Estimates for ideal, clean interfaces

| crystal | functional | remark | result |
|---|---|---|---|
| cubic ZrRu(110) covered by hexagonal Pt2Si3(0001) | ML-predicted r2SCAN+rVV10 | - | work of separation per unit area 4 J m-2 |
| hexagonal ZrB2(0001) covered by face-centered cubic Pt(110) | ML-predicted r2SCAN+rVV10 | - | work of separation per unit area 6.3 J m-2 |
| hexagonal NbB2(0001) covered by cubic ZrN(100) | ML-predicted r2SCAN+rVV10 | - | work of separation per unit area 3.3 J m-2 |
| Fm-3m Ag(110) on Fm-3m YSe(100) | ML-predicted r2SCAN+rVV10 | - | work of separation per unit area 1.3 J m-2 |
| tetragonal CdSiAs2(110) covered by B1 MgO(100) | ML-predicted r2SCAN+rVV10 | - | work of separation per unit area 0.3 J m-2 |
| Al-ended 211 MAX-type Ta2AlC(0001) covered by Pt3Sn(111) | ML-predicted r2SCAN+rVV10 | this method has passed no lab check, and failed one on pairs that react | interface separation energy 3.9 J m-2 |
| Pm-3m SrMg(110) on P42/mnm MoO2(001) | ML-predicted r2SCAN+rVV10 | - | work of separation per unit area 1.9 J m-2 |
| Ga(010) on CaMoO4(001) (scheelite structure) | ML-predicted r2SCAN+rVV10 | this method failed a lab check: a work of adhesion's change between two substrates | interface separation energy 0.5 J m-2 |
| body-centered cubic Nb(100) covered by hexagonal BaAg5(11-21) | ML-predicted r2SCAN+rVV10 | - | work of separation per unit area 2.5 J m-2 |
| hexagonal WC(11-20) covered by antifluorite Ir2P(100) | ML-predicted r2SCAN+rVV10 | - | work of separation per unit area 6 J m-2 |
| zabuyelite-type Li2CO3(001) covered by Cu3Au(111) | ML-predicted r2SCAN+rVV10 | this method failed a lab check: a work of adhesion's change between two substrates | interface separation energy 0.5 J m-2 |
| Ti(0001) on WO3(010) (monoclinic tungsten trioxide structure) | ML-predicted r2SCAN+rVV10 | this method failed a lab check: a work of adhesion's change between two substrates | interface separation energy 3.9 J m-2 |